{"compound": "CaGd3Bi3As2P2O20", "space_group": "#2", "method": "ML-r2SCAN shifted to the HSE06 gap", "direct absorption onset at α = 10 μm⁻¹ [eV]": 5.6}